Estimates for ideal, clean interfaces

Crystal	Functional	Interface separation energy [J m-2]
P6/mmm VB2(10-11) on Fm-3m PtSn2(111)	ML-predicted r²SCAN+rVV10	1.5